These calculated values have been blurred a little, so none is exact

Interstitial Hf diffusion in ZrSiO4 [I41/amd] (zircon-type, charge +2) was studied in approximate r2SCAN (remark: In r2SCAN a form with the displaced host atom further from the guest, or the host further rearranged, lies up to 0.1 eV below the lowest compact form), where its energy barrier for diffusion (excluding formation) (along [0 0 1]) equals 0.09 eV.
Within approximate HSE06, B_C with a neighbouring V_C in the -1 charge state in 4H-SiC is found to have a migration barrier (within the (0 0 1) plane) of 4.38 eV.
Within approximate HSE06, the Sc-on-Ga substitution immediately neighbouring the Ca-on-Ga substitution in wurtzite GaN is found to have a fixed-charge binding energy for Ca_Ga(+1) + Sc_Ga(0) → Ca_Ga–Sc_Ga(+1) of 0 eV.
Within approximate HSE06, the 1NN complex of interstitial F with an extra F atom between lattice sites in alpha-quartz SiO2 (remark: the host may rearrange around F_i–F_i(0)) is found to have a ε(0/-2) measured down from the conduction band edge of 4.21 eV.
Within approximate HSE06, the first-neighbour pair formed by the V_O defect and K occupying one Sn site in litharge-type SnO is found to have a pair binding energy at total charge +1 of 0.95 eV.
Within approximate HSE06, the nearest-neighbour configuration of Mo occupying one In site and one Hf atom in place of a host In atom in bixbyite In2O3 [Ia-3] (remark: Hf_In–Mo_In(+4) may not be converged) is found to have a Fermi-level-dependent binding energy at the host's own trapped hole's level of -1.17 eV.
Within approximate r2SCAN, interstitial Au with charge -1 in wurtzite BeO (remark: In r2SCAN a form with the displaced host atom further from the guest, or the host further rearranged, lies up to 0.3 eV below the lowest compact form) is found to have a hopping barrier for long-range diffusion (within the (0 0 1) plane) of 0.94 eV.
Scandium in place of one hafnium atom paired with a vacant oxygen site in m-HfO2 was studied in approximate HSE06 (remark: at or just beyond a band edge in HSE06), where its transition level above valence band (-2/-3) equals 5.39 eV.
Within approximate HSE06, the nearest-neighbour pair of the O monovacancy and the O monovacancy in α-quartz GeO2 is found to have a fixed-charge binding energy for v_O(0) + v_O(0) + e⁻ → v_O–v_O(-1) of 0.2 eV.
Within approximate HSE06, an Y_Al substitution next to a H interstitial in wurtzite AlN is found to have a transition level above valence band (+1/-1) of 3.45 eV.
A vacancy left by a missing P atom with the Mg-on-In substitution as its nearest neighbour in zinc-blende InP [F-43m] was studied in approximate HSE06, where its binding energy for E_F pinned at the valence band's top equals 0.86 eV.
Within approximate HSE06, Al on Sc's site next to N on O's site in bixbyite Sc2O3 is found to have a stabilization energy of the pair in Al_Sc(0) + N_O(-1) → Al_Sc–N_O(-1) of -0.02 eV.